Machine-learning estimates, not calculations

bismuth ruthenate (111) [Fd-3m] deposited on SrIn2P2(0001) [P63/mmc]
functional: surrogate r2SCAN+rVV10
remark: this method failed a lab check: work of separation
ideal work of separation (W_sep): 1.99 J m-2

P63/mmc Ti3Al(0001) on P63/mmc Ru(0001)
functional: surrogate r2SCAN+rVV10
ideal work of separation (W_sep): 5.48 J m-2

Mo5Ge3(110) [I4/mcm] deposited on dirhodium phosphide (110) [Fm-3m]
functional: surrogate r2SCAN+rVV10
ideal work of separation (W_sep): 3.22 J m-2

MgPSe3(0001) [R-3] deposited on potassium bromide (100) [Fm-3m]
functional: surrogate r2SCAN+rVV10
ideal work of separation (W_sep): 0.21 J m-2

titanium trialuminide (001) [I4/mmm] deposited on strontium nitride bromide (10-11) [R-3m]
functional: surrogate r2SCAN+rVV10
remark: this method failed a lab check: work of separation
ideal work of separation (W_sep): 0.72 J m-2

bismuth(01-12) [R-3m] deposited on MgSe2(100) [Pa-3]
functional: surrogate r2SCAN+rVV10
remark: this method failed a lab check: work of separation
ideal work of separation (W_sep): 0.4 J m-2

dimolybdenum boride (001) [I4/mcm] deposited on LaMg(100) [Pm-3m]
functional: surrogate r2SCAN+rVV10
ideal work of separation (W_sep): 3.26 J m-2

HfIr3(100) [Pm-3m] deposited on NaHoS2(10-11) [R-3m]
functional: surrogate r2SCAN+rVV10
remark: this method failed a lab check: work of separation
ideal work of separation (W_sep): 1.96 J m-2

Mo3Te4(01-12) [R-3] deposited on Pt2Ge(10-11) [P-62m]
functional: surrogate r2SCAN+rVV10
ideal work of separation (W_sep): 1.22 J m-2

LuMg(110) [Pm-3m] deposited on tetrapalladium sulfide (100) [P-421c]
functional: surrogate r2SCAN+rVV10
ideal work of separation (W_sep): 4.36 J m-2

niobium diantimonide (10-1) [C2/m] deposited on hafnium oxide (101) [P42/nmc]
functional: surrogate r2SCAN+rVV10
remark: this method failed a lab check: work of separation
ideal work of separation (W_sep): 0.44 J m-2

P4/mmm PdHg(111) on I4/mmm HfH2(101)
functional: surrogate r2SCAN+rVV10
ideal work of separation (W_sep): 2.32 J m-2

dysprosium dihydride (110) [Fm-3m] deposited on Ti5Te4(100) [I4/m]
functional: surrogate r2SCAN+rVV10
ideal work of separation (W_sep): 0.98 J m-2

lead chloride (100) [Pnma] deposited on ScPdSb(110) [F-43m]
functional: surrogate r2SCAN+rVV10
ideal work of separation (W_sep): 1.01 J m-2

germanium monosulfide (100) [Pnma] deposited on rubidium tetrafluoroaluminate (111) [P4/mbm]
functional: surrogate r2SCAN+rVV10
ideal work of separation (W_sep): 0.26 J m-2

ZrRu(100) [Pm-3m] deposited on lanthanum oxyfluoride (001) [P4/nmm]
functional: surrogate r2SCAN+rVV10
remark: this method failed a lab check: work of separation
ideal work of separation (W_sep): 1.49 J m-2

nickel chloride (0001) [R-3m] deposited on neodymium oxide (0001) [P-3m1]
functional: surrogate r2SCAN+rVV10
ideal work of separation (W_sep): 0.29 J m-2

Ag(001) on OsB2(210) (ruthenium diboride structure)
functional: surrogate r2SCAN+rVV10
remark: this method has passed no lab check, and failed one on pairs that react
separation work: 2.19 J m-2

TiTc(111) [Pm-3m] deposited on Ag3Sn(001) [Pmmn]
functional: surrogate r2SCAN+rVV10
ideal work of separation (W_sep): 3.07 J m-2

holmium(10-10) [P63/mmc] deposited on Ba3SnO(100) [Pm-3m]
functional: surrogate r2SCAN+rVV10
ideal work of separation (W_sep): 1.52 J m-2

sodium(111) [Im-3m] deposited on zirconium(0001) [P63/mmc]
functional: surrogate r2SCAN+rVV10
ideal work of separation (W_sep): 1.21 J m-2

samarium oxysulfide (01-11) [P-3m1] deposited on bismuth ferrite (11-20) [R3c]
functional: surrogate r2SCAN+rVV10
ideal work of separation (W_sep): 1.44 J m-2

P6/mmm HfB2(0001) on Pnma LaGaO3(001)
functional: surrogate r2SCAN+rVV10
remark: this method failed a lab check: work of separation
ideal work of separation (W_sep): 3.62 J m-2

P-3m1 SrMg2Sb2(0001) on Cmc21 Si2N2O(100)
functional: surrogate r2SCAN+rVV10
ideal work of separation (W_sep): 1.7 J m-2

P4/mmm FeNi(001) on R-3c Ti2O3(11-20)
functional: surrogate r2SCAN+rVV10
ideal work of separation (W_sep): 2.78 J m-2

Im-3m Fe(111) on Pnma YCuS2(001)
functional: surrogate r2SCAN+rVV10
remark: this method failed a lab check: work of separation
ideal work of separation (W_sep): 1.56 J m-2

titanium(0001) [P63/mmc] deposited on bismuth triiodide (0001) [R-3]
functional: surrogate r2SCAN+rVV10
remark: this method failed a lab check: work of separation
ideal work of separation (W_sep): 1.56 J m-2

Pm-3m SrZrO3(100) on P-3m1 Ba5Nb4O15(0001)
functional: surrogate r2SCAN+rVV10
ideal work of separation (W_sep): 0.93 J m-2

rhodium silicide (111) [P213] deposited on molybdenum phosphide (0001) [P-6m2]
functional: surrogate r2SCAN+rVV10
ideal work of separation (W_sep): 4.95 J m-2

Pnma ScAlO3(100) on P-3m1 Ba3MgNb2O9(11-20)
functional: surrogate r2SCAN+rVV10
ideal work of separation (W_sep): 1.58 J m-2

cobalt monogermanide (100) [C2/m] deposited on Zn2PN3(100) [Cmc21]
functional: surrogate r2SCAN+rVV10
remark: this method failed a lab check: work of separation
ideal work of separation (W_sep): 1.47 J m-2

RbHgF3(110) [Pm-3m] deposited on tin dioxide (110) [P42/mnm]
functional: surrogate r2SCAN+rVV10
ideal work of separation (W_sep): 1.1 J m-2